Estimates, from a fitted model

Columns: ML-estimated volume per atom V₀ [Å³]; ML-estimated T_m [K]; ML-estimated formation enthalpy [eV per atom]
KEr₂Ag₃Te₅, 30 1225 -0.95
Dy₂TeS₂Se₁₃, 27 805 -0.56
K₃Si(OH)S₃·H₂O, 18.9 708 -1.42
V₄InCuO₁₁, 12.4 1456 -2.18
Sr0.75Ca0.25AlGe, 24 1325 -0.54
SrTm₂S₄, 24 1978 -2.40
RbHMo₃O₁₀, 14.4 849 -1.93
K₄Sc₃Pt₂Se₃Br₃₃, 32 584 -0.99
AsH₃O₄, 10.6 478 -1.19
Sm₇VI₈Cl₄, 34 1176 -1.77
Fe₁₂SiH₆NO₂₁, 10.1 1260 -1.55
Ho₅Ge₂Se₂, 24 2056 -1.42
Nd₄MnS₆O, 21 1734 -2.36
K₄Ru₂F₁₀O, 15.3 879 -2.48
Cs₂CrMo₂S₁₀, 27 994 -0.82
Sc₀.₁₅Dy₀.₈₅, 30 1500 -0.06